crystal; symmetry; system; method; remark; result
amorphous Si29Ga12Ge10Te43Se6; -; -; ML-HSE; a learned potential made the glass; predicted band gap (tail states excluded) 1.7 eV
CuScSnTe2Se; Cmcm; Se migration by the interstitial mechanism, path: the easiest; ML-r²SCAN on a learned potential's paths; -; activation energy for migration 0.4 eV
CdBi2Se4; C2/m; -; ML-r²SCAN+rVV10; -; conduction-band effective mass 0.23 m_0
a-B₀.₉Lu₀.₁Te₁.₅ on top of GaN; -; -; ML-r²SCAN with hybrid band edges; "a learned potential made the glass; this method failed a lab check"; conduction-band offset ΔEc (B₀.₉Lu₀.₁Te₁.₅ relative to GaN) 1.3 eV
La3Y4Al7Au7; R-3m; -; ML-r²SCAN; -; intraband plasma frequency 2.7 eV
InVO4; P21/c; (011) surface; ML-r²SCAN; -; VBM depth below vacuum 8.0 eV
Cu₂TeSe₂S; Cc, #9; -; ML-r²SCAN+rVV10; -; effective hole mass 0.8 m_0
amorphous Sb30Ga58Te12; -; -; ML-HSE; a learned potential made the glass; predicted band gap (tail states excluded) 1.5 eV
Zr₂N(21-31) surface; P-31m, #162; -; ML-GGA-PBEsol; -; surface energy per unit area 2.2 J m-2
InHgAc₂; Pmma, #51; -; ML-r²SCAN; -; intraband plasma frequency 3.4 eV
SrMgPF; P4/nmm; Sr vacancy, in the growth that favours it most; ML-r²SCAN with HSE06 band edges; further charges may be stable; ΔHf (EF = E_VBM + Eg/2) 2.6 eV
Mn₂Ca₃O₇; I4/mmm, #139; oxygen monovacancy (V_O), optimal growth conditions for forming the defect; ML-r²SCAN with HSE06 band edges; further charges may be stable; ΔHf (EF = E_VBM + Eg/2) -0.6 eV
Au(111) deposited on GaPO₄(01−12) (berlinite type); -; -; ML-r²SCAN+rVV10 with HSE06 band edges; -; Schottky barrier Φn 2.8 eV
Ca impurity in Ta at T = 550 K; -; -; ML-r²SCAN; -; ΔG_seg at grain boundaries -1.2 eV
Ni₃Mg₄P₅; P4₂/mcm, #132; Ni/Mg site exchange, charge: 0; ML-r²SCAN; -; energy cost of swapping two nearby atoms 1.6 eV
AgTi(131) surface; Cmcm, #63; -; an ML model of the study of adsorption in HSE06 (starting from r²SCAN's structures); -; E_ads of CO (HSE06) -2.5 eV
Ni₃Pd(112) surface; I4/mmm, #139; -; ML-r²SCAN; -; work function 4.8 eV
Al₁₇Si₂C₁₁N₅; P2₁2₁2₁, #19; boron atom occupying a carbon lattice site (B_C), optimal growth conditions for forming the defect; ML-r²SCAN with HSE06 band edges; further charges may be stable; ΔHf (EF = E_VBM + Eg/2) 0.7 eV
CuS on Si(111), with segregated Mg; -; -; ML-r²SCAN with HSE06 band edges; this method failed a lab check; Schottky barrier Φn 0.4 eV
Sr5Zr3Ag6Ir3Au4; Cmc21; (100) surface; ML-r²SCAN; -; work function 3.3 eV
CsSnSb; Pnma; -; ML-r²SCAN; -; effective hole mass 1.2 m_0
AuAgBaS₂(221) surface; Cmme, #67; from the bulk band edges; ML-HSE; -; VBM depth below vacuum 4.7 eV
C15H10Cl4Fe2; P2; -; ML-r²SCAN+rVV10; -; predicted energy band gap 2.0 eV
amorphous Ge33Si13Se54; -; -; ML-r²SCAN+D3; a learned potential made the glass; formation energy per atom (ΔEf) -0.2 eV per atom